In0.25Ga0.75Sb/CdSe0.9375Te0.0625 on InP(001) was studied in ML-HSE06 + SOC (remark: this method failed a lab check), where its conduction band offset ΔE_c (positive if lower in the first layer) equals -0.72 eV. Y2CuAl3 in #164 was studied in ML-DFT-r2SCAN, where its bulk modulus K equals 82 GPa. Substitutional Cl on the O site (Cl_O) in ScNbO4 in #13 was studied in ML-r2SCAN with HSE06 band edges (remark: further charges may be stable), where its acceptor ionization energy (0/1-) equals 4.32 eV. the junction between Ga0.625In0.375As and Mg0.75Hg0.25Se grown on InP(110) was studied in ML-HSE06 + SOC (remark: this method failed a lab check), where its conduction band offset ΔE_c (positive if lower in the first layer) equals 0.42 eV. Na2Pt2Sb in Immm was studied in ML-DFT-r2SCAN, where its predicted E_g equals 0.00 eV. Within ML-HSE06 + SOC, the junction between In0.25Ga0.75As0.6875Sb0.3125 and Al0.625Ga0.375As0.25Sb0.75 grown on InAs(001) (remark: this method failed a lab check) is found to have a valence band offset ΔE_v (positive if lower in the second layer) of 0.16 eV. Within ML-r2SCAN+U and HSE06, CdNi2F6 in #162 is found to have an optical dielectric constant of 2.42. Hf2ZrGa3Fe18 in #189 was studied in ML-DFT-r2SCAN, where its bulk modulus K equals 149 GPa.